SrZn3C3Se3 (space group F-43m) by ML-r²SCAN -> absolute value of the hydrostatic piezoelectric charge coefficient 0.22 pC/N
CuH4As2O6 (space group P21/c) by ML-r²SCAN -> elastic tensor component C66 15.1 GPa
Th3Mg2AlTe6AuO22 (space group P2/m, no. 10) by ML-r2SCAN+rVV10 shifted to the HSE06 gap -> birefringence in the long-wavelength limit 0.128
Mg2AgRb2Cl7 (space group I4/mmm, no. 139) by ML-r2SCAN+rVV10 -> energy spacing of the two uppermost valence bands 0.003 eV